Tm₂O₃ on top of Si | ML-r2SCAN with hybrid band edges (remark: a learned potential made the glass; this method failed a lab check; 4f levels left out) | conduction-band offset (Tm₂O₃ minus Si) 1.60 eV
AlGaO₃ on top of 1L-MoTe₂ | ML-r2SCAN with hybrid band edges (remark: a learned potential made the glass; this method failed a lab check) | conduction-band offset (AlGaO₃ minus MoTe₂) 0.38 eV